Calculated results with some random noise added

Hf0.5Zr0.5O2 in hafnia's polar orthorhombic form, with Hf and Zr in alternate (001) planes, Al at a site normally held by Zr next to W occupying one Hf site by approximate HSE06 → E_C − ε(0/-1) 2.1 eV
diamond cubic Si, As on Si's site next to interstitial C by approximate HSE06 → complex binding energy with E_F at the valence band's top -0.55 eV